Predictions of a model fitted to DFT for real and hypothetical materials (not calculations):

ZnHfPd2Bi2 (space group I-42d) | ML-r2SCAN | average phonon frequency 117 cm^-1
Rb2Mo(IO3)6 (space group R-3) | ML-r2SCAN | vibrational Helmholtz free energy at 600 K -86 meV/atom
TiNb2Tc (space group P4/mmm) | ML-r2SCAN | R at λ = 633 nm 60.1 %
La2Ti2S5Te2 (space group I4/mmm) | ML-r2SCAN | ρ 4.66 g cm⁻³